Estimates, from a fitted model

# ML-estimated band-gap energy [electron volts]; ML-estimated coefficient of thermal conductivity [W/mK]; ML-estimated Youngs modulus [GPa]; ML-estimated incompressibility [GPa]; ML-estimated T_m [K]
BaCd₂Sb₀.₁As₁.₉: 0.56 2.29 70 49.0 1360
Sn₃Hf₆H₁₂I₂₁N₇: 1.89 0.86 21.3 15.4 711
AsP₃O₉: 5.65 2.44 59 31.2 737
RbCo2BBr2O3: 3.77 2.24 34.4 27.1 1054
Ga₀.₈In₀.₂As₀.₁₁₃Sb₀.₈₈₇: 0.54 5.2 76 57 921
Al0.69Ga0.31N (P63mc): 4.99 31.3 304 203 2417
La4GeSe7 (Pc): 1.71 0.73 75 63 1629
SrClI: 5.86 0.84 34.5 30.7 975
CaSe0.3S0.7: 4.16 8.4 96 59 2452
K2SrV2ZnO8 (P21/c): 3.37 1.52 67 52 1302
Ca2.3Sr0.7Mn2O7: 1.45 2.30 212 155 1858
Na₂SiGa₂S₆: 3.64 1.43 38.1 29.2 1026
monoclinic MnO₆Sm₂Sr (P2₁/c): 2.00 1.78 175 145 2162
orthorhombic Ca₁.₂Cd₀.₈GeS₄ (Pnma): 2.86 1.42 54 46.0 1285
orthorhombic AgEr₂KSe₄ (Cmcm): 1.88 1.24 63 49.3 1486
HfCu₂Ca₂S₅: 1.72 1.21 82 63 1475
GdHO₂: 5.68 2.90 120 104 1636
CuCr₀.₈₅Ga₀.₁₅Te₂: 0.40 1.44 59 50.0 1123
Ga₄SiS₄: 2.60 1.92 62 40.0 1008
K₂MnSe₀.₀₅Te₁.₉₅: 2.45 1.18 21.7 18.9 1076
La2Pr3W5N15: 1.35 3.44 192 160 1892
Na₂Ge₂Zn₀.₇₅Cd₀.₂₅S₆: 2.96 1.19 36.1 27.8 930
Cu₂MgTe₂: 1.48 1.11 60 54 1214
KAsP₂S₆: 2.82 1.16 22.9 16.1 709